* Al0.5625Ga0.4375N/ZnO interface grown on AlN(0001): ML-HSE06 + SOC (remark: this method failed a lab check) valence-band offset (Al0.5625Ga0.4375N minus ZnO) -0.6 eV
* amorphous Sb42Ge14Se44: ML-r2SCAN+D3 (remark: a learned potential made the glass) energy of formation -0.1 eV atom⁻¹
* 2L-CrAg2S4: ML-r2SCAN+rVV10 (remark: this method failed a lab check) interfacial work of separation 0.31 J/m²
* V3MoIn in P-1: ML-r2SCAN ωp 1.9 eV
* MnGa in P4/mmm, (111) surface: ML-LDA work function Φ 4.7 eV
* melt-quenched amorphous TaHfZrOx (Ta:Hf:Zr = 50:28:22): ML-r2SCAN+rVV10 (remark: a learned potential made the glass) formation energy E_f -3.3 eV atom⁻¹
* Mg2ZnS3 in Cc, F dopant on a S site (F_S), at the allowed chemical potentials that minimize its formation energy: ML-r2SCAN with HSE06 band edges (remark: further charges may be stable) ΔHf (EF = E_VBM + Eg/2) 1.0 eV
* melt-quenched amorphous Si-B-La-O-N (cation ratio Si:B:La = 67:21:12, N/(N+O) = 0.71): ML-r2SCAN with HSE06's shift (remark: a learned potential made the glass; this method failed a lab check) estimated Tauc bandgap Eg 4.5 eV